Estimated by a model fitted to DFT

At the surrogate r²SCAN+rVV10 level, P63mc MoN(10-11) on P-421c Pd4Se(100) shows a work per unit area to separate the interface into two free surfaces of 3.12 J/m². At the surrogate r²SCAN+rVV10 level, P4132 Ta3Al2C(100) on Pm-3m Sc3InN(100) shows a work per unit area to separate the interface into two free surfaces of 3.64 J/m². At the surrogate r²SCAN+rVV10 level, Pm-3m ErMg(110) on Fm-3m NbN(100) shows a work per unit area to separate the interface into two free surfaces of 2.71 J/m². According to surrogate r²SCAN+rVV10, WSi2(110)/RuO2(100) has a work per unit area to separate the interface into two free surfaces of 2.98 J/m². At the surrogate r²SCAN+rVV10 level, P63/mmc Co(10-11) on Pbcn V2C(010) shows a work per unit area to separate the interface into two free surfaces of 4.54 J/m². At the surrogate r²SCAN+rVV10 level, AlB2-type YSi2(10-11)/Pt3Si(10-1) shows a work per unit area to separate the interface into two free surfaces of 2.99 J/m². At the surrogate r²SCAN+rVV10 level, Ga(001)/ZnGeO3(0001) (remark: this method failed a lab check: work of separation) shows a work per unit area to separate the interface into two free surfaces of 0.83 J/m². At the surrogate r²SCAN+rVV10 level, Sb2Te2Se(0001)/InP(111)A shows a work per unit area to separate the interface into two free surfaces of 0.32 J/m². At the surrogate r²SCAN+rVV10 level, YZn(100)/TiSi(210) shows a work per unit area to separate the interface into two free surfaces of 2.58 J/m². According to surrogate r²SCAN+rVV10, YAg(111)/SrSb2O6(11-20) (remark: this method failed a lab check: work of separation) has a work per unit area to separate the interface into two free surfaces of 4.06 J/m². According to surrogate r²SCAN+rVV10, LuPd(110)/NaScO2(10-14) (remark: this method failed a lab check: work of separation) has a work per unit area to separate the interface into two free surfaces of 1.29 J/m². According to surrogate r²SCAN+rVV10, Ti(0001)/MgSc2S4(100) (remark: this method failed a lab check: work of separation) has a work per unit area to separate the interface into two free surfaces of 2.28 J/m². At the surrogate r²SCAN+rVV10 level, P6/mmm TaB2(10-11) on P212121 BaGeO3(001) (remark: this method failed a lab check: work of separation) shows a work per unit area to separate the interface into two free surfaces of 0.8 J/m². At the surrogate r²SCAN+rVV10 level, AgAuF4(100)/TmOI(001) shows a work per unit area to separate the interface into two free surfaces of 0.25 J/m². According to surrogate r²SCAN+rVV10, Ge(100)/SnF4(001) has a work per unit area to separate the interface into two free surfaces of 1.29 J/m². At the surrogate r²SCAN+rVV10 level, Nb3Al2C(100)/CoAl(110) shows a work per unit area to separate the interface into two free surfaces of 3.66 J/m². According to surrogate r²SCAN+rVV10, Zr(0001) on Na2O(110) (antifluorite structure) (remark: this method failed a lab check: a work of adhesion's change between two substrates) has a reversible work per unit area to separate the interface into two free surfaces of 1.86 J/m². At the surrogate r²SCAN+rVV10 level, Fe(100)/Pt2Si(101) shows a work per unit area to separate the interface into two free surfaces of 3.24 J/m². According to surrogate r²SCAN+rVV10, PbSe(111)/Cs2O(0001) has a work per unit area to separate the interface into two free surfaces of 0.35 J/m². According to surrogate r²SCAN+rVV10, UO2F2(0001)/Nb2O5(100) has a work per unit area to separate the interface into two free surfaces of 0.35 J/m². At the surrogate r²SCAN+rVV10 level, PtP2(100)/GaAs(110) shows a work per unit area to separate the interface into two free surfaces of 1.45 J/m². According to surrogate r²SCAN+rVV10, P42/nmc HfO2(100) on F-43m YNiSb(110) has a work per unit area to separate the interface into two free surfaces of 2.01 J/m². At the surrogate r²SCAN+rVV10 level, Cr2AlC(0001)/NbB2(11-20) shows a work per unit area to separate the interface into two free surfaces of 4.9 J/m². At the surrogate r²SCAN+rVV10 level, Ir(001)/wurtzite-structured BeO(11−20) (remark: this method failed a lab check: a work of adhesion's change between two substrates) shows a reversible work per unit area to separate the interface into two free surfaces of 1.09 J/m².